According to ML-r²SCAN, ScHfPt4Ga2 [P-6m2, No. 187] has a reflectance (550 nm) of 39.1 %.